Values estimated by a neural network for materials that may not exist.

ML-r2SCAN run on Zr₂Ge in P6̄2m, no. 189 finished: transverse sound speed = 3.3 km/s